Predictions of a model fitted to DFT for known or invented materials (not simulated directly):

ML-HSE06 + spin-orbit coupling gives GaP/Al0.875Ga0.125As0.0625P0.9375 grown on GaP0.875Sb0.125(110) (remark: this method failed a lab check) a VBO (GaP relative to Al0.875Ga0.125As0.0625P0.9375) of 0.50 eV.